| Formula | Symmetry | Case | Theory | Remark | Result |
|---|---|---|---|---|---|
| amorphous Zn0.39Sn0.29In0.18Ga0.14O1.45 | - | - | ML-r2SCAN+rVV10 | a learned potential made the glass | formation energy -1.74 eV atom⁻¹ |
| SrTiTeO5 | P2_1/m, monoclinic | - | ML-r2SCAN0 | without LO-TO splitting | top zone-centre optical mode 885 1/cm |
| CoTc on an a-Al2O3 substrate | - | - | ML-r2SCAN meta-GGA | a learned potential made the glass; this method failed a lab check | WF_eff 4.35 eV |
| Bi2Se3(0001)/NaErS2(0001) junction | - | - | ML-r2SCAN+rVV10 | this method failed a lab check | work of separation (WoS) 0.30 J m-2 |
| ZnPt3O6 | Cmmm, orthorhombic | interstitial hydrogen atom | ML-r2SCAN with HSE06 band edges | further charges may be stable | charge-state transition level (+/0) referenced to the VBM 1.16 eV |
| Pb(111)/ScPO4(100) | - | - | ML-r2SCAN+rVV10 with HSE06 band edges | - | Schottky barrier Φ_n 1.73 eV |
| a-ScO1.29N0.14/SiGe3 gate stack | - | - | ML-r2SCAN with hybrid band edges | a learned potential made the glass; this method failed a lab check | conduction-band offset ΔE_c (insulator minus the semiconductor) 2.09 eV |
| La2Cu(MoO4)2(TeO3)2 | P-1, triclinic | - | ML-r2SCAN+rVV10 | - | shear elastic modulus 35.0 GPa |